Estimates for ideal, clean interfaces

| compound | method | remark | result |
|---|---|---|---|
| barium germanate (001) [P2_12_12_1] grown on germanium telluride (11-20) [R3m] | ML-estimated r2SCAN+rVV10 | - | work of separation per unit area 0.4 J/m² |
| Fm-3m Ca(100) on Pnma YCuS2(100) | ML-estimated r2SCAN+rVV10 | this method failed a lab check: work of separation | work of separation per unit area 1.2 J/m² |
| Pm-3m FeRh(100) on P6/mmm YCu5(10-10) | ML-estimated r2SCAN+rVV10 | - | work of separation per unit area 3.4 J/m² |
| lanthanum(001)/ζ-Fe2N-type dimolybdenum carbide (101) | ML-estimated r2SCAN+rVV10 | this method has passed no lab check, and failed one on pairs that react | interface separation energy 3.3 J/m² |
| Pnma NdBO3(100) on F-43m BeSe(100) | ML-estimated r2SCAN+rVV10 | - | work of separation per unit area 1.2 J/m² |
| SrMg2As2(10-11) [P-3m1] grown on silver orthosilicate (111) [P4_2/n] | ML-estimated r2SCAN+rVV10 | - | work of separation per unit area 1.5 J/m² |
| Ta3AlC2(0001) [P6_3/mmc] grown on SiC2N4(111) [Pn-3m] | ML-estimated r2SCAN+rVV10 | this method failed a lab check: work of separation | work of separation per unit area 2 J/m² |
| antimony(01-15) [R-3m] grown on nickel(100) [Fm-3m] | ML-estimated r2SCAN+rVV10 | - | work of separation per unit area 2.5 J/m² |
| indium disilicate (010) [C2/m] grown on strontium cyanamide (01-12) [R-3m] | ML-estimated r2SCAN+rVV10 | - | work of separation per unit area 1.2 J/m² |
| F-43m GaAs(110) on Fm-3m Rb2PtCl6(110) | ML-estimated r2SCAN+rVV10 | - | work of separation per unit area 0.3 J/m² |
| SrNbO3(100) [Pnma] grown on copper aluminum diselenide (110) [I-42d] | ML-estimated r2SCAN+rVV10 | this method failed a lab check: work of separation | work of separation per unit area 1.3 J/m² |
| Zr3Al3C5(0001) [P6_3/mmc] grown on BaAg5(0001) [P6/mmm] | ML-estimated r2SCAN+rVV10 | - | work of separation per unit area 2.1 J/m² |
| Sc5Si3(10-10) [P6_3/mcm] grown on RbLaSe2(0001) [R-3m] | ML-estimated r2SCAN+rVV10 | this method failed a lab check: work of separation | work of separation per unit area 0.3 J/m² |
| silicon ditelluride (10-10) [P-3m1] grown on bismuth oxyselenide (112) [I4/mmm] | ML-estimated r2SCAN+rVV10 | this method failed a lab check: work of separation | work of separation per unit area 0.4 J/m² |
| AgMg(110)/rutile-type zinc fluoride (100) | ML-estimated r2SCAN+rVV10 | this method has passed no lab check, and failed one on pairs that react | interface separation energy 1.1 J/m² |
| platinum(100) [Fm-3m] grown on Sr2Ru3O10(10-1) [C2/m] | ML-estimated r2SCAN+rVV10 | - | work of separation per unit area 2.3 J/m² |